These calculated values have been blurred a little, so none is exact

The Mg-vacancy pair (Mg_Ti–V_O) in tetragonal SrTiO3 was studied in approximate HSE (remark: sensitive to the host's soft mode; the perfect host can distort, which the reference lacks; the host may rearrange around Mg_Ti–v_O(+2); the host may rearrange around Mg_Ti(0)), where its binding energy for (Mg_Ti–V_O)^{••} from Mg_Ti^{×} + V_O^{••} (> 0 is attractive) equals 0.46 eV.
Within approximate HSE, the C-vacancy pair (C_N–V_Ga) in wurtzite GaN in No. 186 (remark: C_N–v_Ga(0) can rearrange into a lower defect; C_N–v_Ga can rearrange into a lower defect) is found to have a binding energy for (C_N–V_Ga)^{×} from C_N^{×} + V_Ga^{×} (> 0 is attractive) of 2.8 eV.
Within approximate HSE, the Cl-Nb pair (Cl_O–Nb_Zr) in monoclinic ZrO2 in No. 14 is found to have a binding energy for (Cl_O–Nb_Zr)^{×} from Cl_O^{•} + Nb_Zr′ (> 0 is attractive) of 0.77 eV.
Within approximate HSE, the F-N pair (F_S–N_S) in 2H-MoS2 in No. 194 is found to have a binding energy for (F_S–N_S)′ from F_S^{×} + N_S′ (> 0 is attractive) of 0.53 eV.